Machine-learning estimates, not calculations

According to ML-predicted r2SCAN, interstitial Hf atoms, q = +2 in YF3 (orthorhombic) has a migration enthalpy of 1.78 eV.
At the surrogate r2SCAN level, vacancy-mediated nitrogen diffusion in ZnS (F-43m) (zinc-blende, on S's site, paired with a vacancy of S, charge +1) shows a migration barrier of 1.92 eV.
According to estimated r2SCAN, vacancy-mediated Ge diffusion in NiSi2 (Fm-3m) (fluorite-type, on Si's site, paired with a vacancy of Si) has a migration barrier of 1.59 eV.
According to estimated r2SCAN, Sn migration by the interstitial mechanism in TiO2 (P42/mnm) (rutile, charge +2) has an activation energy for migration of 1.41 eV.